Estimates from a network trained on simulations:

With ML-r2SCAN meta-GGA, we obtain for PtOF2 [C2/m] an ε(0) of 6.16. Calculations on MnO6Pu2 [P4_2/mnm] with ML-r2SCAN+U and HSE06 yield an ε(0) of 19.3. With ML-r2SCAN+U and HSE06, we obtain for La16CuNi7O32 [P-1] an ε(0) of 25.1. Calculations on NY [Fm-3m] with ML-r2SCAN meta-GGA yield an ε(0) of 84. With ML-r2SCAN and r2SCAN+rVV10, we obtain for Br6K2S [Fm-3m] an ε(0) of 10.0. Calculations on NdOBr [P-4] with ML-r2SCAN meta-GGA yield an ε(0) of 12.3. With ML-r2SCAN meta-GGA, we obtain for orthorhombic Bi2CaO9Ta2 an ε(0) of 61.4. With ML-r2SCAN+U+rVV10, with HSE06's ε∞, we obtain for CaO3Sr2 [Pmmn] an ε(0) of 17.0. Calculations on Ba2HfSSe3 [Immm] with ML-r2SCAN and r2SCAN+rVV10 yield an ε(0) of 31.6. Calculations on AsBi3O22Sr6V3Y [Cm] with ML-r2SCAN meta-GGA yield an ε(0) of 21.3. With ML-r2SCAN and PBEsol+U, we obtain for S5Sm2U [Pnma] an ε(0) of 19.8. With ML-r2SCAN and r2SCAN+rVV10, we obtain for CdSe4Zn3 [Amm2] an ε(0) of 9.5.